Approximate values: calculated results with some random noise added.

The value we adopt for the approximate r2SCAN migration barrier (within the (0 0 1) plane) of Ruᵢ migration in hexagonal lanthanum sesquioxide (+1 charge state, unpaired electrons: 1) is about 2.0 eV.
Q: What is the approximate PBE0 transition level above valence band (0/-1) for N on the O site adjacent to the O vacancy in cubic yttrium sesquioxide (Ia3̄)? A: about 4.60 eV.
The table lists the approximate HSE06 (VASP, on a learned potential's structure, coarse mesh) segregation energy per defect for a Σ3(112) molybdenum grain boundary with oxygen segregated to interstitial site 2 as about -1.67 eV.
We report the approximate r2SCAN migration barrier (along [0 0 1]) for Fe migration by the interstitial mechanism in ZrSiO4 (I41/amd, zircon-type, charge 0, unpaired electrons: 2) as about 0.68 eV.
Within the approximate r2SCAN approximation, the migration barrier (along [0 0 1]) for Li migration by the interstitial mechanism in HfO2 (Pca21, polar orthorhombic, charge +1) takes the value about 1.45 eV.
With approximate r2SCAN, the segregation energy per defect for the Ru (112̄3) GB + F interstitial (site #1) is -2.73 eV.
For a system consisting of Ba on the Hf site adjacent to Cu in an interstitial position in monoclinic hafnium(IV) oxide (P2₁/c), the approximate HSE06 binding energy (positive if they attract) (Fermi level at mid-gap) is about 0.60 eV.
Here the segregation energy (from the interior of GaAs) for interfacial Sn occupying Al or Ga lattice sites in the Al₀.₅Ga₀.₅As/GaAs(001) heterostructure (1.56×10¹⁴ cm⁻²) is given by approximate HSE06 as 0.02 eV.
Estimated binding energy (positive if they attract) (Fermi level at the valence band's top) for Bi at a substitutional site adjacent to H in an interstitial position in Ge (germanium) (approximate HSE06): about 0.4 eV.
Approximate r2SCAN puts the transition level above valence band (0/-1) for As on Si's site next to S on O's site in alpha-quartz SiO2 (P3221) at 3.21 eV.
For F on the O site adjacent to F on the O site in α-aluminum(III) oxide (R3̄c), the metastable transition level above valence band (+2/+1) at the approximate r2SCAN level of theory is about 5.8 eV.
For the migration barrier (along [1 0 1]) for diffusion of the Sn_Ti-V_Ti complex in C54 titanium disilicide, the approximate r2SCAN value is about 3.93 eV.
The approximate HSE06 result for the energy relative to the main interface site (in place of Si, in the third atomic layer of Si0.25Ge0.75) of tellurium replacing germanium or silicon at the interface between the Ge layer and the Si₀.₂₅Ge₀.₇₅(001) substrate (1.59×10¹⁴ cm⁻²) (remark: the alloy is an ordered stand-in) is 0.0 eV.
For a system consisting of Crᵢ migration in rutile tin(IV) oxide (+3 charge state, unpaired electrons: 3) (remark: By the program's test, r2SCAN's top is a crossing of two electronic states, and not a smooth saddle), the approximate r2SCAN migration barrier (along [0 0 1]) is about 1.9 eV.
